Estimates, from a fitted model

ML-estimated bulk modulus [gigapascals]:
Er0.97Tb0.03: 44.6
GeC0.817N0.2B0.015: 129
KCdP (potassium cadmium phosphide) (P4/nmm, #129): 35.3
Mn-Pt compound Mn4Pt: 122
TiGe (titanium germanide): 135
Mg0.98Co0.02O2H2: 41.4
Sc0.15Tm0.85AuGe (scandium thulium gold germanide): 108
V3CoC3 (vanadium cobalt carbide): 257
O5SbV: 53
InCr3La3Sb9As: 77
HgAs2Se4: 25.9
HfN3 (hafnium nitride): 160
Re2C0.75Pb0.25: 303
PdN2 (palladium nitride): 127
Zr2TlC0.61P0.39: 128
CeGaO3 (cerium gallium oxide) (Pnma, #62): 175